Zr4MnAs3P5 (#186) | ML-DFT-r2SCAN | lowest plasmon: 19.3 eV
La3MoBi (#160) | ML-r2SCAN+rVV10 | lowest plasmon: 11.8 eV
Mn7Al3 (#12) | ML-DFT-r2SCAN | lowest plasmon: 16.5 eV
FeGa2 (P-3m1) | ML-DFT-r2SCAN | lowest plasmon: 15.7 eV
Sn8Si2Sr (#12) | ML-DFT-r2SCAN | lowest plasmon: 13.2 eV
La3Ni3Ge (#12) | ML-DFT-r2SCAN | lowest plasmon: 12.2 eV
YbFe6Si6 (#191) | ML-DFT-r2SCAN | lowest plasmon: 19.7 eV
Ir2Mn (P-62m) | ML-DFT-r2SCAN | lowest plasmon: 17.1 eV
Sc8SiP3Te4 (#166) | ML-DFT-r2SCAN | lowest plasmon: 17.0 eV
AlPt2 (#139) | ML-DFT-r2SCAN | lowest plasmon: 19.7 eV
Y2PdSb4 (P-4m2) | ML-r2SCAN+rVV10 | lowest plasmon: 15.2 eV
Cu5Al9TiS20 (Cm) | ML-DFT-r2SCAN | lowest plasmon: 10.7 eV
FeRhZn3 (#63) | ML-DFT-r2SCAN | lowest plasmon: 14.5 eV
Ag5V2Ga2 (C2/m) | ML-DFT-r2SCAN | lowest plasmon: 11.5 eV
Na2Y (I4/mmm) | ML-DFT-r2SCAN | lowest plasmon: 8.4 eV
Sc4Zn15Ga15Ni2Ag2 (R-3m) | ML-DFT-r2SCAN | lowest plasmon: 13.6 eV
Sr4Zr3Sn2As2Pd9 (#166) | ML-DFT-r2SCAN | lowest plasmon: 12.1 eV
BaInPt8B2 (P6/mmm) | ML-DFT-r2SCAN | lowest plasmon: 15.6 eV
Ca12ZnCo5SbRu5 (#65) | ML-DFT-r2SCAN | lowest plasmon: 10.9 eV
Ta4CaInAl5 (#187) | ML-DFT-r2SCAN | lowest plasmon: 16.6 eV
V3PtB4 (#47) | ML-DFT-r2SCAN | lowest plasmon: 22.2 eV
Rh6Ir5 (Pm) | ML-DFT-r2SCAN | lowest plasmon: 10.9 eV
PdNb (Pnma) | ML-DFT-r2SCAN | lowest plasmon: 11.5 eV
Ca2CuPdN2 (#47) | ML-DFT-r2SCAN | lowest plasmon: 10.4 eV